Rough figures, taken from calculations and perturbed at random

## TaC (Fm-3m), Cu on Ta moving with a neighbouring V_Ta, rock-salt
approximate r2SCAN results
migration energy (in all three dimensions): 4.13 eV